Estimates for ideal, clean interfaces

ML-estimated r2SCAN+rVV10 predicts that HfMo2(111) grown on BaCl2(001) (remark: this method failed a lab check: work of separation) has a work of separation W_sep of 1 J/m².